1. Sc₂TiMn₆Al₃CoC₆ (P4/mmm, no. 123), paired Ti-on-Sc and Sc-on-Ti antisites, charge: 0: ML-r2SCAN meta-GGA total energy change on exchanging the positions of two nearby atoms 0.1 eV